compound, space group, theory, average ħω_LO [meV]
LiInBr3, P21/m, ML-r2SCAN+rVV10 and r2SCAN, 24.0
NaAg(ClO2)2, Fdd2, ML-r2SCAN, 28.6
Si3Te3SO2, P4/nbm, ML-r2SCAN+rVV10 and r2SCAN, 51.9
monoclinic yttrium oxide hydroxide, -, ML-r2SCAN, 65.9
Sr10Ca3Be2Sb10, R3, ML-r2SCAN+rVV10 and r2SCAN, 19.7
KSn3As3, Pnma, ML-r2SCAN+rVV10 and r2SCAN, 17.9
BaEu2ZnO5, I4/mcm, ML-r2SCAN, 52.9
calcium chloride fluoride, P4/nmm, ML-r2SCAN, 41.6
Tb4Pt3C3N6O6, R-3c, ML-r2SCAN, 45.5
BiSbTe2Se, R3m, ML-r2SCAN+rVV10 and r2SCAN, 16.5
Sc2Si4O11, I4/mcm, ML-r2SCAN, 80.5
K2Ba9Sb3BrN6, Cm, ML-r2SCAN, 26.4
Mg3SnBHO7, Cm, ML-r2SCAN, 77.8
mercury gallium sulfide, I-4, ML-r2SCAN+rVV10 and r2SCAN, 26.5
SrTa2N4, Cc, ML-r2SCAN, 60.8
RaZn(BO3)F, P-6, ML-r2SCAN, 42.2